Estimates, from a fitted model

Each compound, then its ML-estimated forbidden gap [eV]
SrHgSnSe4 | 2.06
Zn1.6Hg0.4NCl | 2.66
AgCl0.2Br0.8 (Fm-3m, cubic) | 2.58
RbZn4In5Te12 | 1.54
Tl2Mn2S7 | 1.60
Sr2CuGe2Se6O | 2.02
TmV2GaO8 | 3.16
Ga0.8In0.2Se (P-6m2) | 1.88
PdSeS3 | 1.57
EuMn1.8Fe0.2As2 | 0.59
Rb3Ga3Ge7S20 | 3.22
Sm2BeTl2S5 | 2.23
PbSe0.6S0.4 | 0.27
NaBi(TeO4)2 (I4_1/a, tetragonal) | 3.01
Ru0.9Ir0.1Se2 | 0.79
H6I3N | 2.95
AgNd1.2Al1.8Te5 | 1.20
ordered Zn0.4Cd0.6Se0.2S0.8 | 2.59
Na4Hg6Ge5S18 | 2.65
Y3.76Pr0.24GaSbS9 | 2.11
Mn0.86Zn0.14GeN2 | 2.69
K2Sn0.96Ge0.04Au2S4 | 2.76
Sr3ScCrB2N6 | 2.04
O7Ti2Cr0.05Tm1.95 (Fd-3m, cubic) | 3.18